# Approximate values from a learned model for possibly hypothetical materials

ML-r2SCAN gives HfB2 on AlAs(110) an interface energy of 2.0 J/m².

ML-r2SCAN gives Ti₃AlC₂ deposited on AlGaN₂(0001) an interface energy of -2.2 J/m².

ML-r2SCAN predicts that Nb₃Sb deposited on 4H-SiC(0001) has an interface energy of 1.8 J/m².

ML-r2SCAN gives NbAl₃ deposited on Ga₂AsSb(110) an interface energy of 1.3 J/m².

ML-r2SCAN predicts that CoGa₃ deposited on AlAs(001) has an interface energy of 0.9 J/m².

ML-r2SCAN gives Ti₅Si₃ deposited on ZnO(000-1) an interface energy of -2.1 J/m².

ML-r2SCAN predicts that HfRh on Ge(110) has an interface energy of 0.3 J/m².

ML-r2SCAN gives YCu₅ deposited on Ge(110) an interface energy of 0.3 J/m².